Estimates for ideal, clean interfaces

Pm-3m ScPd3(111) on R-3 ZnPdF6(01-12) | ML-predicted r²SCAN+rVV10 (remark: this method failed a lab check: work of separation) | interface separation energy 3.87 J m-2
neodymium antimonide (100)/dinickel boride (101) interface | ML-predicted r²SCAN+rVV10 | interface separation energy 2.49 J m-2
strontium cyanamide (01-12)/cadmium diphosphide (100) interface | ML-predicted r²SCAN+rVV10 | interface separation energy 0.77 J m-2
Fm-3m Th(100) on P4/mmm MnIr(112) | ML-predicted r²SCAN+rVV10 | interface separation energy 3.7 J m-2
Y₅Ge₃(10-10)/ruthenium aluminide (100) interface | ML-predicted r²SCAN+rVV10 | interface separation energy 4.34 J m-2
tantalum disilicide (10-11)/lead bromide (001) interface | ML-predicted r²SCAN+rVV10 (remark: this method failed a lab check: work of separation) | interface separation energy 0.76 J m-2
silica(110) [I-42d]/beryllium fluoride (10-11) interface | ML-predicted r²SCAN+rVV10 | interface separation energy 1.98 J m-2
indium monotelluride (111)/xenon(111) interface | ML-predicted r²SCAN+rVV10 (remark: this method failed a lab check: work of separation) | interface separation energy 0.19 J m-2
vanadium aluminum carbide (10-10)/tantalum iridium telluride (001) interface | ML-predicted r²SCAN+rVV10 | interface separation energy 0.81 J m-2
AgMg(110) on SrF2(110) (fluorite structure) | ML-predicted r²SCAN+rVV10 (remark: this method failed a lab check: a work of adhesion's change between two substrates) | work of interfacial separation per unit area 0.54 J m-2
Pm-3m TbMg(110) on Imma Ca3GeO(121) | ML-predicted r²SCAN+rVV10 (remark: this method failed a lab check: work of separation) | interface separation energy 1.04 J m-2
lithium bromide (100)/bismuth sulfide (100) interface | ML-predicted r²SCAN+rVV10 | interface separation energy 0.29 J m-2
bismuth oxybromide (001)/calcium fluoride (110) interface | ML-predicted r²SCAN+rVV10 | interface separation energy 0.23 J m-2
titanium monoxide (001)/tin monosulfide (100) interface | ML-predicted r²SCAN+rVV10 (remark: this method failed a lab check: work of separation) | interface separation energy 1.32 J m-2
chromium(100)/barium antimonate (11-20) interface | ML-predicted r²SCAN+rVV10 (remark: this method failed a lab check: work of separation) | interface separation energy 3.21 J m-2
gold(001) on B-type pentoxide-type niobium pentoxide (110) | ML-predicted r²SCAN+rVV10 (remark: this method failed a lab check: a work of adhesion's change between two substrates) | work of interfacial separation per unit area 0.69 J m-2
zirconium trialuminide (001)/praseodymium dihydride (110) interface | ML-predicted r²SCAN+rVV10 | interface separation energy 1.51 J m-2
LaZn(110)/Cr₅B₃(001) interface | ML-predicted r²SCAN+rVV10 | interface separation energy 3.29 J m-2
calcium molybdate (001)/rubidium hexachlorostannate (100) interface | ML-predicted r²SCAN+rVV10 | interface separation energy 0.27 J m-2
niobium-tin(110)/bismuth iridate (110) interface | ML-predicted r²SCAN+rVV10 | interface separation energy 5.08 J m-2
P-6m2 WC(10-10) on P4/mmm NbRu(110) | ML-predicted r²SCAN+rVV10 | interface separation energy 5.4 J m-2
NbPd₃(101)/barium triselenide (101) interface | ML-predicted r²SCAN+rVV10 (remark: this method failed a lab check: work of separation) | interface separation energy 3.13 J m-2
Ti₂AlN(0001)/Pt₃Ge(101) interface | ML-predicted r²SCAN+rVV10 | interface separation energy 5.14 J m-2
Pm-3n Mo3Si(110) on P4mm BaTiO3(110) | ML-predicted r²SCAN+rVV10 (remark: this method failed a lab check: work of separation) | interface separation energy 2.11 J m-2